Surrogate-model predictions

[ML-r²SCAN+rVV10] TiSe₂(0001) deposited on LaYO₃(001) (remark: this method failed a lab check: work of separation): interface separation energy = 0.6 J/m²
[ML-r²SCAN+rVV10] Ca₃Ti₂O₇(110) deposited on hexagonal GaN(112̄0): interface separation energy = 1.86 J/m²
[ML-r²SCAN+rVV10] TaB₂(0001) deposited on V₂MoO₈(010) (remark: this method failed a lab check: work of separation): interface separation energy = 4.1 J/m²
[ML-r²SCAN+rVV10] Ga(001) deposited on Sc₅Si₃(0001): interface separation energy = 3 J/m²